Rough figures, taken from calculations and perturbed at random.

This section concerns the complex formed by a zinc dopant on a gallium site and a gallium-site vacancy in ZB AsGa (remark: Zn_Ga–v_Ga(0) can rearrange into a lower defect; the host may rearrange around Zn_Ga–v_Ga(0); Zn_Ga–v_Ga can rearrange into a lower defect; v_Ga can rearrange into a lower defect), whose binding energy (positive if they attract) (between neutral defects) in approximate HSE06 is about 0.4 eV.
Our approximate r²SCAN+rVV10 with HSE06 band edges estimate of the electron barrier for the single-layer lead iodide/tungsten(111) interface (remark: this method failed a lab check: a barrier's change between two contacts, against spectra) is -0.58 eV.
For migration of the Pd_Au–V_Au pair in Au (Fm-3m, No. 225, fcc), the approximate r2SCAN activation energy of diffusion is 1.13 eV.
The approximate r2SCAN prediction for the shift of the band offsets (GaAs less Ge) of the GaAs/Ge(110) heterojunction with Pb replacing an interfacial Ge atom (1.46×10¹⁴ cm⁻²) is about 0.06 eV.
According to approximate HSE06, the metastable transition level above valence band (-1/-2) for the complex formed by a gallium dopant on an aluminum site and a gallium dopant on an aluminum site in sapphire (Al2O3) (remark: some electrons of Ga_Al–Ga_Al(-2) may be the host's own) equals about 6.9 eV.
[approximate r2SCAN] The migration barrier (in all three dimensions) for Ga migration by the interstitial mechanism in Ge (Fd-3m, diamond-cubic, charge +1) is about 1.6 eV.
Applied to migration of the fluorine interstitial in Al2O3 (R-3c, No. 167, corundum, q = +1) (remark: At the highest saddle the closed shell isn't the lowest electronic state), approximate r2SCAN gives the migration barrier (within the (0 0 1) plane) as 1.87 eV.
We consider the complex formed by a boron dopant on a gallium site and an oxygen dopant on an arsenic site in zinc-blende AsGa, for which the approximate HSE06 binding energy (positive if they attract) (between neutral defects) is 0.57 eV.
For a crystalline Ti3NbC4 gate electrode on alumina (remark: a learned potential made the glass; doubtful), we find the approximate r²SCAN with HSE06 band edges hole barrier to be 4.2 eV.
Within approximate r²SCAN+rVV10 with HSE06 band edges, the electron barrier from the lower sheet into the upper for In2Se3-tet/gallium(II) sulfide bilayer comes to about -0.4 eV.
We consider a Hg0.5625Zn0.4375S/magnesium sulfide heterostructure grown on GaAs(001), for which the approximate HSE06+SOC hole barrier from the first layer into the second is about 1.39 eV.
The approximate r2SCAN result for the migration barrier (along [0 1 0]) of migration of the iron interstitial in GaInO4Zn (P2/m, No. 10, ordered crystalline, q = +2, unpaired electrons: 4) is about 0.6 eV.
For the electron barrier from the first layer into the second for In0.6875Ga0.3125P/InAs on InP(001), the approximate HSE06+SOC value is about -0.46 eV.
With approximate HSE06+SOC, the electron barrier from the first layer into the second for a zinc telluride/GaP0.25Sb0.75 heterostructure grown on InAs(110) (remark: this method failed a lab check: barrier for electrons) is -1.1 eV.
